Note: every value here is a machine-learned estimate of the named method's result; none was calculated or measured. Some random noise has been added.

Within estimated r²SCAN, the solute segregation energy (energy with the dopant at its preferred interface site less that with it in the semiconductor) for a-Y0.9Hf0.1O1.55 on SiGe3(001) with a substitutional boron atom at the interface (remark: an idealized interface; a learned potential made the glass) comes to -0.35 eV.
The estimated r²SCAN data give the segregation energy per dopant atom for the boron interstitial at the interface that SiGe(110) forms with Mo3Ge (remark: an idealized interface) as about -4.2 eV.
For a system consisting of a single beryllium atom replacing Si located at the Si(110)/Ca boundary (remark: an idealized interface), the estimated r²SCAN segregation energy is -0.96 eV.
As for the LaOs2/Si(111) heterointerface hosting interstitial ruthenium (remark: an idealized interface), the segregation energy (minimum dopant energy over interface sites minus its energy within the semiconductor) with estimated r²SCAN comes out at -2.5 eV.
For the segregation energy (energy change on moving the dopant from inside the semiconductor to its most stable interface site) of the Ga/Si(001) interface with beryllium occupying one Si site (remark: an idealized interface), estimated r²SCAN yields -1.1 eV.
The estimated r²SCAN functional places the dopant segregation energy (positive if the dopant prefers the semiconductor interior to every interface site) for the S_Si substitutional defect at the Si(001) face beneath a layer of BaGe6 (remark: an idealized interface) at -3.6 eV.
For an extra oxygen atom between lattice sites at the plane of contact between TaC and Si(110) (remark: an idealized interface), the estimated r²SCAN segregation energy (dopant energy at the best interface site minus that inside the semiconductor) is -0.68 eV.
If you need the bulk-to-interface segregation energy for an extra nickel atom between lattice sites at the interface of CoSi2 (fluorite type) on Ge(110) (remark: an idealized interface), estimated r²SCAN gives -1.5 eV.
System: substitutional phosphorus at the ScCo/Si(110) interface (remark: an idealized interface); functional: estimated r²SCAN; segregation energy (minimum dopant energy over interface sites minus its energy within the semiconductor): -1.8 eV.
The bulk-to-interface transfer energy (dopant energy at the best interface site minus that in the semiconductor) obtained with estimated r²SCAN for an interstitial aluminum atom at the junction of La and Ge(001) (remark: an idealized interface) is -3.44 eV.
Our estimated r²SCAN estimate of the dopant segregation energy for substitutional aluminum on the Si site at the buried interface of NbNi3-covered Si(001) (remark: an idealized interface) is -1.5 eV.
Estimated r²SCAN segregation energy (final minus initial energy as the dopant leaves the semiconductor interior for the best interface site) for a single tungsten interstitial at the interface between Nb3Ge and SiGe(110) (remark: an idealized interface): -1.7 eV.
The estimated r²SCAN interfacial segregation energy (energy at the preferred interface site, taking the semiconductor interior as zero) for phosphorus on the Ge sublattice located at the Ge(001)/ScCu2Ga boundary (remark: an idealized interface) is -1.4 eV.
The entry for an extra nitrogen atom between lattice sites at the Si(111) face beneath a layer of PdGe (remark: an idealized interface) records the estimated r²SCAN minimum segregation energy (interface minus semiconductor interior, at the most favourable site) as about -1.0 eV.
The estimated r²SCAN prediction for the interface segregation energy (referenced to the dopant inside the semiconductor, negative if the best interface site attracts it) of carbon on the Si sublattice sitting between the TaC film and the Si(110) surface (remark: an idealized interface) is -1.8 eV.
In estimated r²SCAN, the energy of segregation (dopant at the optimal interface site minus dopant in the semiconductor) associated with one molybdenum atom in an interstitial position where WGe2 meets Si(110) (remark: an idealized interface) is about -1.86 eV.
The predicted segregation energy per atom (most stable interface position minus a position inside the semiconductor) for a single cobalt interstitial at the buried interface of CoSi2-covered Si(110) (remark: an idealized interface), using estimated r²SCAN, is -1.8 eV.
